A fitted model's guesses for known or invented materials:

| Compound | Symmetry | System | Functional | Remark | Result |
|---|---|---|---|---|---|
| Sn2Ti4O9 | P321, trigonal | - | ML-DFT (r2SCAN) | - | predicted band gap 0.1 eV |
| ZnSiO3(100) (C2/c)/Cu(100) (Fm-3m) junction, fit 4 | - | - | ML-r2SCAN+rVV10 | this method failed a lab check | work of separation 1.5 J/m² |
| Tl(10-10)–1L-BiOI interface | - | - | ML-r2SCAN+rVV10 | - | unrelaxed work of separation 0.3 J/m² |
| amorphous Hf73P27 | - | - | ML-DFT (r2SCAN) | a learned potential made the glass | density 12.4 g/cm³ |
| AgZr3Ba2Ge4 | P-4m2, tetragonal | Ag–Ge antisite pair, charge: 0 | ML-DFT (r2SCAN) | - | energy to exchange two nearby atoms 0.4 eV |
| lithium hexafluorotitanate (Li2TiF6) | P42/mnm, tetragonal | - | ML-hybrid DFT (HSE06) | - | predicted band gap 6.7 eV |
| InPt2Pd2 | C2/c, monoclinic | (010) surface | ML-DFT (r2SCAN) | - | surface energy 1.5 J/m2 |
| La4AsSe3 | I4/mmm, tetragonal | (100) surface | ML-DFT (r2SCAN) | - | adsorption energy of H by r2SCAN 0.2 eV |
| Ga0.0625Al0.9375P/AlP0.5As0.5 heterojunction grown on Ge(110) | - | - | ML-HSE06 with spin–orbit coupling | this method failed a lab check | electron barrier from the first layer into the second 0.1 eV |
| amorphous SiO2/HfO2 with an oxide layer of 50% Ge and 50% W | - | - | ML-DFT (r2SCAN) | a learned potential made the glass; this method failed a lab check; the HfO2 is largely crystalline | threshold shift -0.20 V |
| LaY0.25Sc0.75O3/KNbO3 heterojunction grown on Ba0.5Sr0.5Zr0.5Ti0.5O3(001) | - | - | an ML model of a dielectric-dependent hybrid with spin–orbit coupling | this method failed a lab check | electron barrier from the first layer into the second -3.3 eV |
| Sc2WOs3 | P-3m1 | - | ML-r2SCAN+rVV10 | - | formation energy -0.4 eV/atom |